Throughout this document, values are a machine-learned model's estimates of what the named functional would produce, not calculations or measurements. Some random noise has been added.

The table lists the surrogate HSE defect binding energy (pair and separate parts all uncharged, positive means bound) for Ni at a site normally held by W immediately neighbouring an extra O atom on the monolayer in monolayer WS2 as 1.23 eV.
The surrogate HSE data give the E_bind for neutral pair from neutral constituents (isolated defects minus complex) for interstitial Mo next to interstitial Ti in tetragonal SrTiO3 (I4/mcm) as 2.01 eV.
The value we adopt for the surrogate HSE binding energy (positive if they attract) (between neutral defects) of Cr on Ga's site next to interstitial Au in wurtzite GaN (P63mc) is 0.8 eV.
The surrogate HSE data give the binding energy (positive if they attract) (between neutral defects) for molybdenum-site barium adjacent to molybdenum-site tantalum in 2H-MoS2 (P63/mmc, hexagonal) as about 0.22 eV.
Modelling Te on the Se sublattice in the first coordination shell of the Zr adatom in monolayer MoSe2 with surrogate HSE, one finds that the complex binding energy (sum of the two neutral formation energies minus that of the neutral pair) is 0.76 eV.
Note on the Ti_i–Zr_Si center in β-Si3N4 (P63/m): binding energy (positive if they attract) (between neutral defects) with surrogate HSE is 0.3 eV.
Evaluating the complex binding energy (neutral defects, isolated defects minus complex) for Zr substituting for Zn next to a missing S atom in cubic zinc sulfide with surrogate HSE gives about 1.91 eV.
If surrogate HSE is used for a defect pair of a ruthenium atom occupying a boron lattice site and interstitial boron (Ru_{B}–B_{i}) in BN (boron nitride) (F-43m), the resulting Eb (neutral defects, isolated defects minus complex) is 0.3 eV.
Q: What is the surrogate HSE pair binding energy (energy released on pairing) for neutral defects for the vacancy-Zr pair (V_Zn–Zr_Zn) in ZnTe? A: 2.70 eV.
Applied to Ga on Cd's site next to interstitial F in zinc-blende CdTe (F-43m), surrogate HSE gives the binding energy (neutral defects, > 0 is attractive) as 1.7 eV.
The surrogate HSE number for the pairing energy (neutral defects, > 0 is attractive) of a vacancy–Si defect pair (V_O–Si_Hf) in monoclinic ordered Hf₀.₅Zr₀.₅O₂ (Pc, atomically ordered alloy) is 1.0 eV.
System: a complex of gold in an interstitial position and bismuth incorporated on the selenium sublattice in cubic ZnSe; functional: surrogate HSE; Eb (neutral pair from neutral constituents, positive if bound): about 0.6 eV.
For reference, the surrogate HSE E_bind (positive if bound) for neutral defects for the Cl_i–Pt_i complex in A-lanthanum(III) oxide is 3.9 eV.
The entry for B_i-Ge_La in rhombohedral LaAlO3 (R-3c) records the surrogate HSE complex binding energy (positive means attraction) for neutral defects as about 3.9 eV.
The association energy for neutral pair from neutral constituents (> 0 is attractive) obtained with surrogate HSE for the O vacancy paired with Ni in an interstitial position in anatase titanium dioxide is 0.6 eV.
The surrogate HSE prediction for the pair binding energy for neutral defects (energy cost of separating the pair) of the Mn_i–Co_i complex in GaP is 1.3 eV.
For the pair binding energy (neutral pair from neutral constituents, energy released on pairing) for the complex formed by a Si atom occupying an O lattice site and a S interstitial in θ-aluminum oxide, the surrogate HSE value is 3.1 eV.
